Machine-learning estimates, not calculations

surrogate r²SCAN+rVV10 run on thorium monotelluride (110) (Pm3̄m) with a PtAl(110) (P2₁3) overlayer finished: work of separation = 2.83 J/m2
surrogate r²SCAN+rVV10 run on Ni₃Sn₄(100) (C2/m) with a tungsten diboride (0001) (P6₃/mmc) overlayer finished: work of separation = 3.77 J/m2
surrogate r²SCAN+rVV10 run on V₆C₅(0001) (P3₁12) with a Ti₃AlC(111) (Pm3̄m) overlayer finished: work of separation = 5.95 J/m2
surrogate r²SCAN+rVV10 run on C2/m BaBiO3(001) on P63mc AlN(0001)B finished: work of separation = 2.44 J/m2
surrogate r²SCAN+rVV10 run on Fm-3m Ag(111) on I4/mcm Ta2Ni(110) finished: work of separation = 3.4 J/m2
surrogate r²SCAN+rVV10 run on Ti₃Ge(110) (I4̄) with a Ta₅N₆(101̄0) (P6₃/mcm) overlayer finished: work of separation = 4.11 J/m2
surrogate r²SCAN+rVV10 run on gallium phosphate (101̄0) (P3₁21) with an YZn(110) (Pm3̄m) overlayer (remark: this method failed a lab check: work of separation) finished: work of separation = 1.99 J/m2
surrogate r²SCAN+rVV10 run on manganese arsenide (101̄0) (P6₃/mmc) with a Ba₂Nb₅O₉(001) (P4/mmm) overlayer finished: work of separation = 0.82 J/m2
surrogate r²SCAN+rVV10 run on nickel(111) on ruthenium monosilicide (110) (remark: this method has passed no lab check, and failed one on pairs that react) finished: work of separation = 3.99 J/m2
surrogate r²SCAN+rVV10 run on strontium carbonate (001) (Pnma) with a LuMg(111) (Pm3̄m) overlayer (remark: this method failed a lab check: work of separation) finished: work of separation = 1.28 J/m2
surrogate r²SCAN+rVV10 run on Pb₂OClF(010) (Cmme) with a Cu₃Au(100) (Pm3̄m) overlayer (remark: this method failed a lab check: work of separation) finished: work of separation = 0.65 J/m2
surrogate r²SCAN+rVV10 run on I4/mmm In(110) on Pnnm NiSb2(110) finished: work of separation = 1.68 J/m2
surrogate r²SCAN+rVV10 run on zinc diphosphide (001) (P4₃2₁2) with a copper tantalum selenide (100) (P4̄3m) overlayer finished: work of separation = 0.61 J/m2
surrogate r²SCAN+rVV10 run on I41/amd Sn(110) on Pnnm RuSb2(110) (remark: this method failed a lab check: work of separation) finished: work of separation = 1.33 J/m2
surrogate r²SCAN+rVV10 run on I4/mmm Pt2Si(101) on P-3m1 PtS2(0001) (remark: this method failed a lab check: work of separation) finished: work of separation = 0.92 J/m2
surrogate r²SCAN+rVV10 run on AlGaN₂(010) (Pmc2₁) [wurtzite (10-10)] with a nickel antimonide (101̄0) (P6₃/mmc) overlayer (remark: this method failed a lab check: work of separation) finished: work of separation = 1.21 J/m2
surrogate r²SCAN+rVV10 run on F-43m YPtSb(110) on Cmcm CsCuO(110) finished: work of separation = 0.41 J/m2
surrogate r²SCAN+rVV10 run on Fd-3m LaMg2(111) on Pm-3n Nb3Te(111) finished: work of separation = 2.4 J/m2
surrogate r²SCAN+rVV10 run on titanium(101̄1) (P6₃/mmc) with a Pd₇Se₄(010) (P2₁2₁2) overlayer finished: work of separation = 4.48 J/m2
surrogate r²SCAN+rVV10 run on I4/mmm TiAl3(001) on Fm-3m Pd(111) finished: work of separation = 4.93 J/m2
surrogate r²SCAN+rVV10 run on P42/m PdS(101) on Fm-3m RbCl(110) finished: work of separation = 0.68 J/m2
surrogate r²SCAN+rVV10 run on tungsten(110) (Im3̄m) with a NdZn(111) (Pm3̄m) overlayer finished: work of separation = 3.53 J/m2
surrogate r²SCAN+rVV10 run on zinc thioaluminate (110) (Fd3̄m) with a Sr₃SiO(100) (Pnma) overlayer finished: work of separation = 1.36 J/m2
surrogate r²SCAN+rVV10 run on zinc monoarsenide (001) (Pbca) with a lead zirconate (011) (Pbam) overlayer finished: work of separation = 0.74 J/m2
surrogate r²SCAN+rVV10 run on Sr₃P₂O₈(0001) (R3̄m) with a calcium hydride chloride (001) (P4/nmm) overlayer finished: work of separation = 0.21 J/m2
surrogate r²SCAN+rVV10 run on nickel(100) (Fm3̄m) with a tungsten carbide (112̄0) (P6̄m2) overlayer finished: work of separation = 4.79 J/m2
surrogate r²SCAN+rVV10 run on calcium chromate (100) (I4₁/amd) with a strontium nitride iodide (0001) (R3̄m) overlayer finished: work of separation = 0.21 J/m2
surrogate r²SCAN+rVV10 run on tantalum diarsenide (201̄) (C2/m) with a SrTl(110) (Pm3̄m) overlayer finished: work of separation = 1.84 J/m2
surrogate r²SCAN+rVV10 run on C2/m Nb6C5(11-1) on P6/mmm MgB2(10-11) finished: work of separation = 2.72 J/m2
surrogate r²SCAN+rVV10 run on Imm2 Cu2SnTe3(121) on P63/mmc V2AlC(0001) finished: work of separation = 2.75 J/m2
surrogate r²SCAN+rVV10 run on sodium oxide (111) (Fm3̄m) with a Sc₅Si₃(0001) (P6₃/mcm) overlayer (remark: this method failed a lab check: work of separation) finished: work of separation = 1.59 J/m2
surrogate r²SCAN+rVV10 run on lead selenide (100) (Fm3̄m) with a HfRu(110) (Pm3̄m) overlayer (remark: this method failed a lab check: work of separation) finished: work of separation = 2.08 J/m2